About these data: all values are estimated by a machine-learned model of the named method and are neither calculated nor measured. Some random noise has been added.

Checked the ML-r2SCAN relaxed adhesion energy (work per area to split the interface, minimized over which surface keeps the impurity) for the Ag(111)/rock salt-type VN(001) interface after the addition of 1.00 ML of C (remark: not checked against measurements) and got about 0.48 J/m2.
The value we adopt for the ML-r2SCAN segregation energy (minimum dopant energy over interface sites minus its energy within the semiconductor) of substitutional Zn at the amorphous Y0.8Ta0.2O1.7/SiGe3(001) interface (remark: an idealized interface; a learned potential made the glass) is about 0.12 eV.
Here the work of separation (relaxed, with the impurity staying on whichever surface gives the lower energy) for the CuAu(101)/rutile-type ZnF2(110) interface with 11.3 Cl atoms per square nanometre (remark: not checked against measurements) is given by ML-r2SCAN as 0.13 J/m².
In the case of the interface between Ta(110) and Ti-ended Ti5Si3(0001) (Mn5Si3 structure) containing 11.2 C atoms per square nanometre (remark: not checked against measurements), the relaxed separation work from ML-r2SCAN is 3.9 J/m².
ML-HSE06 | one Ba atom in place of a host Ge atom adjacent to Ba substituting for Si in SiGe (remark: all defects neutral) | defect-defect binding energy | 2.32 eV
For the neutral-pair binding energy (positive when the pair is more stable than its separate neutral parts) for AlAs containing substitutional O on the As site and the Cl_As substitutional defect as nearest neighbours, the ML-HSE06 value is 0.82 eV.
With the ML-HSE06 functional, the complex binding energy (sum of the two neutral formation energies minus that of the neutral pair) for a single Ta interstitial and Bi occupying one S site in adjacent positions in the WS2 (P63/mmc) lattice works out to 0.8 eV.
The ML-r2SCAN result for the relaxed work of separation (impurity left on the energetically preferred surface) of a layer of W(110) on a substrate of MgO(110) (rock salt structure) with 2.7e14 atoms/cm² of Cl sandwiched between them (remark: not checked against measurements) is about 0.0 J/m².
Question: For a layer of Sn(100) on a substrate of Ta2O5(100) (B-type pentoxide structure) with P impurities at 6.6e14 cm⁻² sandwiched between them (remark: this method failed a lab check: a work of adhesion's change between two substrates), what is the relaxed work of adhesion in ML-r2SCAN+rVV10? Answer: 0.6 J/m².
Applied to Ca(001) deposited over H impurities at 1.1e15 cm⁻² on ScB2(10-11) (aluminium diboride structure) (remark: not checked against measurements), ML-r2SCAN gives the relaxed work of separation (impurity left on the energetically preferred surface) as 1.52 J/m².
Estimated interfacial work of separation (both surfaces relaxed, impurity retained by the one that binds it more strongly) for the Cr(110)/rock salt-type NaF(001) junction incorporating 12.8 F atoms per square nanometre (remark: this method failed a lab check: a work of adhesion's change between two substrates) (ML-r2SCAN+rVV10): 0.5 J/m².
The ML-r2SCAN+rVV10 number for the relaxed separation energy per unit area of NiAl(110) on K-ended cubic perovskite-type KMgF3(001) with Mg at 0.56 monolayer coverage where the two meet (remark: this method failed a lab check: a work of adhesion's change between two substrates) is about 0.5 J/m².
